# Learned estimates of DFT results for possibly hypothetical materials

ML-r²SCAN+rVV10 predicts that a Bi(0001) coating on Ta2Si(112) (remark: this method failed a lab check) has an interfacial work of separation of 1.59 J m⁻².